Approximate values from a learned model for known or invented materials.

LuNbO4 [I41/a]; ML-r²SCAN; high-frequency dielectric constant 4.60
calcium scandate [Imma, #74]; ML-r²SCAN; r2SCAN-calculated ε_inf 3.97
gadolinium tin oxide (GdSnO3) [Pc, #7]; ML-HSE06; high-frequency dielectric constant 4.74
Ni2SiO4 [Pnma]; ML-r2SCAN+U and HSE06; high-frequency dielectric constant 3.48
thallium palladium oxide (Tl2Pd2O7) [Fd-3m, #227]; ML-r²SCAN; r2SCAN-calculated ε_inf 10.0
CsK4LiTa2S8 [Fddd]; ML-HSE06; high-frequency dielectric constant 3.45
Hg2CdO2(SeO4) [P-1]; ML-r²SCAN; high-frequency dielectric constant 3.93
Ba2MgO2F2 [I4/mmm, #139]; ML-HSE06; high-frequency dielectric constant 3.05